These calculated values have been blurred a little, so none is exact.

Here the energy difference ΔE for Si-site substitution in the first Si0.75Ge0.25 atomic layer, measured from the main interface site for C in place of Ge or Si at the interface of Si on Si0.75Ge0.25(001) (1.66×10¹⁴ per cm²) (remark: the alloy is an ordered stand-in) is given by approximate r²SCAN as 0.14 eV.
Next is the Ge/Si(001) heterojunction with Ga on an interfacial Ge or Si site (2D concentration of 1.69×10¹⁴ atoms per cm²), where approximate HSE06 puts the energy change on moving the impurity from the main interface site to a substitutional site in the germanium interior at -0.09 eV.
According to approximate HSE06, the site energy when replacing arsenic in the interior of GaAs, with the main interface site taken as zero for substitutional Te on the As or P site at the In0.5Ga0.5P/GaAs(001) heterointerface (2D concentration of 1.56×10¹⁴ atoms per cm²) equals 0.05 eV.
For Br as an interstitial at the interface of Si0.5Ge0.5 on Si(110) (1.19×10¹⁴ per cm²) (remark: another sort of site lies lower; the alloy is an ordered stand-in), approximate HSE06 gives the energy change on moving from the main interface site to an interstitial site in the bulk of silicon as 0.1 eV.
Evaluating the relative energy (Ga site in the 2nd atomic layer of Al0.25Ga0.75As vs. main interface site) for substitutional Si on the Al or Ga site at the Al0.25Ga0.75As/GaAs(001) heterointerface (2D concentration of 1.56×10¹⁴ atoms per cm²) with approximate r²SCAN gives about 0.0 eV.
The short answer is that the approximate r²SCAN energy change on moving the impurity from the main interface site to a substitutional site in the silicon interior for Tl substituting for Ge or Si at the Si0.75Ge0.25/Si(110) heterointerface (2D concentration of 1.19×10¹⁴ atoms per cm²) (remark: the alloy is an ordered stand-in) is 0.1 eV.
For substitutional Sc on the Al or Ga site at the Al0.25Ga0.75As/GaAs(001) heterointerface (2D concentration of 1.56×10¹⁴ atoms per cm²), approximate HSE06 gives the site energy when replacing gallium in the interior of GaAs, with the main interface site taken as zero as 0.1 eV.
Modelling substitutional Fe on the Al or Ga site at the AlAs/GaAs(001) heterointerface (2D concentration of 1.56×10¹⁴ atoms per cm²) with approximate r²SCAN, one finds that the site energy when replacing aluminum in the interior of AlAs, with the main interface site taken as zero is 0.06 eV.
The approximate r²SCAN result for the site energy when replacing gallium in the interior of Al0.5Ga0.5As, with the main interface site taken as zero of substitutional Cd on the Al or Ga site at the Al0.5Ga0.5As/GaAs(001) heterointerface (2D concentration of 1.56×10¹⁴ atoms per cm²) is 0.07 eV.
Next is the Al0.5Ga0.5As/GaAs(001) heterojunction with an interfacial Sb_As defect (2D concentration of 1.56×10¹⁴ atoms per cm²), where approximate r²SCAN puts the site energy when replacing arsenic in the interior of GaAs, with the main interface site taken as zero at 0.0 eV.
With the approximate HSE06 functional, the energy change on moving the impurity from the main interface site to a substitutional site in the silicon interior for Sb in place of Ge or Si at the interface of Si0.75Ge0.25 on Si(110) (1.19×10¹⁴ per cm²) (remark: the alloy is an ordered stand-in) works out to 0.0 eV.
What does approximate r²SCAN give for the energy at the P site in the seventh atomic layer of In0.5Ga0.5P relative to the main interface site of the In0.5Al0.5P/In0.5Ga0.5P(001) heterojunction with an interfacial Bi_P defect (2D concentration of 1.55×10¹⁴ atoms per cm²)? about 0.0 eV.
